Machine-learning estimates, not calculations

Compound & Theory & Remark & W$_{sep}$ [J m-2] \\
\hline
RuAl(110) on a CoSi(001) substrate & ML-predicted r²SCAN+rVV10 & this method has passed no lab check, and failed one on pairs that react & 4.22 \\
P21212 Pd7Se4(100) on P4/mmm TiAl(110) & ML-predicted r²SCAN+rVV10 & - & 3.29 \\
film of TaSb$_2$(20$\bar{1}$) on Sb$_2$Te(0001) & ML-predicted r²SCAN+rVV10 & - & 0.56 \\
Fm-3m Pb(100) on P-31m CdAs2O6(10-10) & ML-predicted r²SCAN+rVV10 & this method failed a lab check: work of separation & 1 \\
film of Au(110) on LaMg$_2$(111) & ML-predicted r²SCAN+rVV10 & - & 3.32 \\
Fm-3m LiBr(100) on R-3m LiRhO2(10-14) & ML-predicted r²SCAN+rVV10 & - & 0.72 \\
film of PaIr$_3$(110) on hexagonal Co(10$\bar{1}$0) & ML-predicted r²SCAN+rVV10 & - & 4.64 \\
film of ZrSi(010) on rhombohedral MoS$_2$(0001) & ML-predicted r²SCAN+rVV10 & this method failed a lab check: work of separation & 0.41 \\